{"compound": "Ca2Hf2ScTiNb12", "space_group": "I-4m2", "method": "ML-DFT-r2SCAN", "bulk modulus B [GPa]": 99}
{"compound": "a-(SrO)0.737(Ta2O5)0.17(HfO2)0.094", "method": "ML-DFT-r2SCAN", "remark": "a learned potential made the glass", "static k value": 14}
{"compound": "Ba2Hf3Ti3Ga2O17", "space_group": "Pm", "system": "Ti vacancy defect", "method": "ML-DD-RSH-CAM", "remark": "further charges may be stable", "(1-/0) defect level above the top of the valence band [eV]": 2.7}
{"compound": "Ta2B/diamond (110)", "method": "ML-DFT-r2SCAN", "areal energy density of the interface [J/m^2]": 4.0}
{"compound": "C10H10N4O", "space_group": "Cc", "method": "ML-r2SCAN+rVV10", "average electron effective mass [mₑ]": 6}
{"compound": "Sn", "space_group": "I41/amd", "system": "dilute Hf solute", "method": "ML-DFT-r2SCAN", "dissolution energy from the elemental solute [eV]": 0.7}
{"compound": "Fm-3m PbS(100) on F-43m CdTe(110)", "method": "ML-r2SCAN+rVV10 with HSE06 band edges", "valence band offset E_v(PbS) − E_v(CdTe) [eV]": 0.4}
{"compound": "TaNi2 on Si(111), with segregated Ga", "method": "ML-r2SCAN with HSE06 band edges", "remark": "this method failed a lab check", "n-type Schottky barrier [eV]": 0.6}
{"compound": "cesium silver gadolinium bromide Cs2AgGdBr6", "space_group": "Fm-3m", "method": "ML-DFT-r2SCAN", "electronic contribution to the dielectric constant from r2SCAN": 3.4}
{"compound": "Li3P (lithium phosphide)", "space_group": "P6_3/mmc", "system": "(10-10)-oriented surface, from the bulk band edges", "method": "ML-DFT-r2SCAN", "ionisation energy [eV]": 3.1}
{"compound": "scandium indium oxide ScInO3", "space_group": "R-3", "system": "Sn-for-In substitution, growth conditions most conducive to defect formation", "method": "ML-r2SCAN with HSE06 band edges", "remark": "further charges may be stable", "defect formation energy E^f for a mid-gap Fermi level [eV]": -0.8}
{"compound": "hexagonal WSe2 (0001)/trigonal Mg4Ta2O9 (0001) heterostructure", "method": "ML-r2SCAN+rVV10 with HSE06 band edges", "valence band offset E_v(WSe2) − E_v(Mg4Ta2O9) [eV]": 1.2}
{"compound": "La-Cr-Al compound LaCr4Al8", "space_group": "I4/mmm", "method": "ML-DFT-PBEsol", "room-temperature resistivity [micro-ohm cm]": 86}
{"compound": "AuTi gate on a-ZrO2", "method": "ML-DFT-r2SCAN", "remark": "a learned potential made the glass", "unrelaxed work of adhesion [J/m^2]": 3.0}
{"compound": "aluminum niobium telluride AlNb4Te8", "space_group": "R3m", "method": "ML-r2SCAN, quasi-harmonic to first order", "direction-averaged linear expansion coefficient α_L(300 K) computed with the r2SCAN functional [×10⁻⁶ K⁻¹]": 10}
{"compound": "Co3Ta gate on a-SiO2", "method": "ML-DFT-r2SCAN", "remark": "a learned potential made the glass; this method failed a lab check", "metal gate effective work function [eV]": 4.2}